According to ML-DFT-r2SCAN, Ru2Pt (space group No. 65) has an estimated band gap of 0.00 eV.
According to ML-r²SCAN+rVV10, amorphous Si0.66La0.34O0.934N0.597 (remark: a learned potential made the glass) has a density of 4.28 g/cm3.
At the ML-HSE06 on a learned potential's paths level, interstitial calcium (Ca_i) diffusion in Ca3Sc2O6 (space group No. 139) (ion charge: 2, path: the easiest) shows an activation energy for migration of 0.60 eV.
At the ML-DFT-r2SCAN level, the (10-3) surface of Sn2Ge2SeS3 (space group No. 6) shows a surface formation energy of 0.24 J/m².
According to ML-HSE06+SOC, In0.5625Ga0.4375As/Al0.6875Ga0.3125As on Ge(110) (remark: this method failed a lab check) has a valence band offset of In0.5625Ga0.4375As with respect to Al0.6875Ga0.3125As of 0.64 eV.
At the ML-r²SCAN+rVV10 level, Be3Sb2P4 (space group No. 166) (remark: without LO-TO splitting) shows a maximum zone-center phonon frequency (no LO-TO splitting) of 578 cm^-1.
At the ML-r²SCAN+rVV10 level, C10H4Br4N2 (space group No. 9) shows an effective hole mass of 5.2 m_e.
According to ML-DFT-r2SCAN, the (10-17) surface of Er3Ta2Co7 (space group R-3m) has a surface formation energy of 2.06 J/m².
At the ML-DFT-r2SCAN level, GeSb8Te (space group No. 123) shows an estimated band gap of 0.00 eV.
According to an ML model of a dielectric-dependent hybrid+SOC, Ba0.5Sr0.5Sn0.5Ti0.5O3/AgNbO3 on LaAl0.75Ga0.25O3(001) (remark: this method failed a lab check) has a valence band offset of Ba0.5Sr0.5Sn0.5Ti0.5O3 with respect to AgNbO3 of -1.34 eV.
According to ML-r²SCAN+rVV10, CsCuBr2F (space group No. 11) has an effective hole mass of 2.53 m_e.
According to ML-DFT-r2SCAN, Cs2Sn(PO4)2 (space group No. 147) has a bulk elastic modulus of 43.2 GPa.